Neither calculated nor measured, every value below is a machine-learned model's estimate of what the named method would find. Some random noise has been added.

For the zirconium–arsenic complex ($\mathrm{Zr_{Si}}$–$\mathrm{As_{Si}}$) in Si-I, we find the ML-predicted DFT-HSE06 binding energy E$_b$ (positive means attraction) for neutral defects to be 1.1 eV.
Going by ML-predicted DFT-HSE06, the binding energy of the complex (neutral defects, energy released on pairing) for Mo_{i}-Co_{i} in m-HfO2 should be 0.4 eV.
The ML-predicted DFT-r2SCAN data give the relaxed work of separation for a layer of Co(0001) on a substrate of VB(111) with hydrogen at 0.71 monolayer coverage sandwiched between them (remark: not checked against measurements) as 2.92 J/m^2.
The pair binding energy (positive if bound) for neutral pair from neutral constituents that ML-predicted DFT-HSE06 assigns to the ruthenium–hydrogen complex (Ruᵢ–H(As)) in cubic BAs (F4̄3m) is about 4.5 eV.
The entry for the Al(001)/corundum-type Al₂O₃(0001) boundary decorated with titanium impurities at 6.1e14 cm⁻² (remark: not checked against measurements) records the ML-predicted DFT-r2SCAN separation energy per unit area (after relaxation, impurity kept on the side that minimizes the energy) as about 1.8 J/m^2.
What does ML-predicted DFT-HSE06 give for the E_bind (positive = bound) for neutral pair from neutral constituents of the complex formed by Mo at the W position and Ni at an interstitial site (Mo(W)–Ni(i)) in 2H-tungsten diselenide? about 1.2 eV.
In the ML-predicted DFT-HSE06 description of Al on Ga's site next to N on As's site in CuAu-I ordered InGaAs2 (P-4m2, an ordered alloy), the binding energy (positive if they attract) (between neutral defects) is 0.7 eV.
Next is a substitutional Cu atom neighboring a substitutional Ti atom in diamond cubic Si, where ML-predicted DFT-HSE06 puts the E_bind (neutral pair from neutral constituents, isolated defects minus complex) at about 0.87 eV.
Checked the ML-predicted DFT-r2SCAN relaxed separation energy per unit area for NaTaO₃(120) covered first with 1.4e15 atoms/cm² of boron and then with Pd(001) (remark: not checked against measurements) and got about 1.0 J/m^2.
The entry for interstitial copper at the interface that Si(100) forms with Al₂O₃ (remark: an idealized interface; a learned potential made the glass) records the ML-predicted DFT-r2SCAN energy of segregation (dopant at the optimal interface site minus dopant in the semiconductor) as about -1.1 eV.
For the interface segregation energy for the La₅Si₃/SiGe(100) interface with substitutional carbon on the Si site (remark: an idealized interface), the ML-predicted DFT-r2SCAN value is -1.8 eV.
In the ML-predicted DFT-r2SCAN description of the Bi(0001)/baddeleyite-type ZrO₂(1̄11) junction incorporating sulfur impurities at 3.8e14 cm⁻² (remark: not checked against measurements), the separation energy per unit area (after relaxation, impurity kept on the side that minimizes the energy) is 0.1 J/m^2.
